# Values estimated by a neural network for materials that may not exist

formula; symmetry; theory; splitting of the top two valence bands [eV]
Cd2Si(P2O7)2; C2/c; ML-r²SCAN; 0.002
AsCoO2; P2_1/m; ML-r²SCAN; 0.186
C4H8Hf2OTe; P2_1/c; ML-r2SCAN+rVV10; 0.015
C3H7Br2PO2Pb; C2/m; ML-r2SCAN+rVV10; 0.065